Compound & Space group & Theory & Remark & Result \\
\hline
amorphous Co66Ta22Hf12 oxide & - & ML-r2SCAN+rVV10 & a learned potential made the glass & bond length (mean) 2.01 angstrom \\
orthorhombic Sr$_{4}$Mg$_{3}$Al & Pmm2 & ML-DFT (r2SCAN) & probably metallic, and in good metals electrons carry most of the heat & glass limit of κ$_{lat}$ 0.39 W m⁻¹ K⁻¹ \\